Surrogate-model predictions

Task: estimate the ML-predicted r²SCAN+rVV10 result for CuAu (101) on TaB (101) (remark: this method has passed no lab check, and failed one on pairs that react).
Answer: ideal work of separation (W_sep) 3.22 J/m2

Task: estimate the ML-predicted r²SCAN+rVV10 result for In (101) on YAlO3 (010) (remark: this method failed a lab check: a work of adhesion's change between two substrates).
Answer: ideal work of separation (W_sep) 1.37 J/m2

Task: estimate the ML-predicted r²SCAN+rVV10 result for orthorhombic ScGe (001) on top of fcc Al (110).
Answer: separation work 1.61 J/m2

Q: What does ML-predicted r²SCAN+rVV10 give for bcc Nb (100) on top of tetragonal Nb5Te4 (110)?
A: The separation work is 2.1 J/m2.

Task: estimate the ML-predicted r²SCAN+rVV10 result for antifluorite Li2O (111) on top of monoclinic ScAl3N4 (010) [wurtzite (11-20)].
Answer: separation work 1.35 J/m2

Q: What does ML-predicted r²SCAN+rVV10 give for cubic CdS (100) on top of orthorhombic BaPbO3 (001)?
A: The separation work is 1.18 J/m2.

Task: estimate the ML-predicted r²SCAN+rVV10 result for tetragonal CuGaSe2 (110) on top of monoclinic Sr2B2O5 (100).
Answer: separation work 0.56 J/m2

Q: What does ML-predicted r²SCAN+rVV10 give for B2 ErMg (110) on top of cubic TaC (100)?
A: The separation work is 2.71 J/m2.

Q: What does ML-predicted r²SCAN+rVV10 give for rock-salt NdSb (100) on top of orthorhombic LaRh (010)?
A: The separation work is 1.12 J/m2.

Q: What does ML-predicted r²SCAN+rVV10 give for P-6m2 WN(0001) on F-43m ZnS(111)A (remark: this method failed a lab check: work of separation)?
A: The separation work is 1.93 J/m2.

Task: estimate the ML-predicted r²SCAN+rVV10 result for P4/mmm BaNb4O6(001) on Fd-3m Ca2Nb2O7(110) (remark: this method failed a lab check: work of separation).
Answer: separation work 1.09 J/m2

Q: What does ML-predicted r²SCAN+rVV10 give for Fm-3m Li2Te(111) on P-3m1 Mg3Sb2(10-11)?
A: The separation work is 0.62 J/m2.

Task: estimate the ML-predicted r²SCAN+rVV10 result for cubic YMg (100) on top of orthorhombic MoO3 (100) (remark: this method failed a lab check: work of separation).
Answer: separation work 5.95 J/m2

Task: estimate the ML-predicted r²SCAN+rVV10 result for Fm-3m Ir(111) on Fm-3m ThP(100).
Answer: separation work 3.6 J/m2

Task: estimate the ML-predicted r²SCAN+rVV10 result for orthorhombic Au2O3 (100) on top of hexagonal GaN (0001)B.
Answer: separation work 3.47 J/m2

Task: estimate the ML-predicted r²SCAN+rVV10 result for Pa-3 PdSb2(111) on P63/mmc Re(10-10).
Answer: separation work 2.96 J/m2